# Learned estimates of DFT results for real and hypothetical materials (not calculations)

## Li(110) bonded to rock salt-type VN(110)
ML-r2SCAN+rVV10 results
remark: this method failed a lab check
work of separation: 2.6 J m⁻²

## Fe₂Ti₆O₁₅ [Pmm2]
ML-r2SCAN+U results
electron effective mass: 6 m_0

## BiNi/Al₂O₃ interface, with 2 O/nm² at the interface
ML-DFT-r2SCAN results
remark: a learned potential made the glass
unrelaxed work of separation: 0.9 J m⁻²

## Ca₃TaTi₂Ge₆Rh₆ [I-4m2], neutral germanium monovacancy (V_Ge), under germanium-rich conditions
ML-DFT-r2SCAN results
E_form: 3.1 eV

## PdAs₂ deposited on AlGaN₂(0001)
ML-r2SCAN with HSE06 band edges results
remark: this method failed a lab check
n-type Schottky barrier: 1.5 eV

## Al₀.₇₅Ga₀.₂₅As₀.₁₈₇₅Sb₀.₈₁₂₅/In₀.₃₇₅Al₀.₆₂₅As₀.₁₈₇₅Sb₀.₈₁₂₅ heterojunction on a (001) InP substrate
ML-HSE06 + spin-orbit coupling results
remark: this method failed a lab check
barrier height for electrons going from Al₀.₇₅Ga₀.₂₅As₀.₁₈₇₅Sb₀.₈₁₂₅ to In₀.₃₇₅Al₀.₆₂₅As₀.₁₈₇₅Sb₀.₈₁₂₅: 0.0 eV

## Li₂CaNiS₃ [R3m]
ML-DFT-r2SCAN results
electron effective mass: 1.6 m_0

## In₃AsP₂ [Cc], phosphorus monovacancy (V_P)
ML-DD-RSH-CAM results
remark: further charges may be stable
(0/−) level relative to the valence band maximum: 1.0 eV